1. AgSc(SeO3)2 (space group Pnma), (101) surface, from the bulk band edges: ML-HSE06 hybrid DFT VBM depth below vacuum 6.86 eV
2. LiNaKAs(10-12) (space group P-3m1, trigonal), from the bulk band edges: ML-r2SCAN meta-GGA VBM depth below vacuum 2.75 eV
3. CdKSAs2(11-2) (space group P-1, triclinic), from the bulk band edges: ML-HSE06 hybrid DFT VBM depth below vacuum 4.57 eV
4. neodymium cobaltite (NdCoO3) (space group R-3c, rhombohedral), (10-14) slab, from the bulk band edges: ML-HSE06 hybrid DFT (remark: 4f levels left out) VBM depth below vacuum 7.25 eV
5. CoSr3Sb2O9(10-10) (space group P6_3/mmc, hexagonal), from the bulk band edges: ML-r²SCAN+U VBM depth below vacuum 4.70 eV
6. V3ScHo2O12(021) (space group P2_1/c, monoclinic), from the bulk band edges: ML-r2SCAN meta-GGA (remark: 4f levels left out) VBM depth below vacuum 7.99 eV
7. InSc3Se6(20-1) (space group C2/m, monoclinic), from the bulk band edges: ML-r²SCAN+rVV10 VBM depth below vacuum 5.73 eV
8. NbInBa4O8(130) (space group Cmmm, orthorhombic), from the bulk band edges: ML-r2SCAN meta-GGA VBM depth below vacuum 4.12 eV
9. niobium pentoxide (Nb2O5) (space group C2, monoclinic), (110) slab, from the bulk band edges: ML-HSE06 hybrid DFT VBM depth below vacuum 7.50 eV
10. NiZnTi2O6(0001) (space group R-3, rhombohedral), from the bulk band edges: ML-r2SCAN meta-GGA VBM depth below vacuum 6.07 eV
11. ScZrO4(001) (space group I4_1/a, tetragonal), from the bulk band edges: ML-r²SCAN+U VBM depth below vacuum 7.51 eV
12. Ho3SbO3(001) (space group C2/m, monoclinic), from the bulk band edges: ML-r2SCAN meta-GGA (remark: 4f levels left out) VBM depth below vacuum 2.48 eV
13. Sr6YSc(BO3)6 (space group R-3), (01-12) surface, from the bulk band edges: ML-r2SCAN meta-GGA VBM depth below vacuum 6.18 eV
14. Al2GeTe(101) (space group I-42d, tetragonal), from the bulk band edges: ML-HSE06 hybrid DFT VBM depth below vacuum 5.08 eV
15. vanadium(III) phosphate (VPO4) (space group Pnma, orthorhombic), (110) slab, from the bulk band edges: ML-HSE06 hybrid DFT VBM depth below vacuum 7.75 eV
16. NiPb2F6(10-10) (space group P-3, trigonal), from the bulk band edges: ML-HSE06 hybrid DFT VBM depth below vacuum 7.38 eV